Estimates, from a fitted model

Columns: ML-estimated enthalpy of formation from the elements [eV/atom]; ML-estimated thermal conductivity [W/(m K)]; ML-estimated bulk modulus B [GPa]
GdC4Cl7 | -0.91 1.35 16
Fe4Yb5Si14 | -0.53 4.98 110
Al2V2O7 | -2.89 3.45 140
Si4Ni15 | -0.39 23.1 210
Au3Rb5Br12Cl2 | -1.08 0.413 13
Hf14Au51 | -0.47 26.2 170
Ho0.48Dy0.52FeO3 | -2.84 3.82 180
GdBrTe | -1.82 1.28 28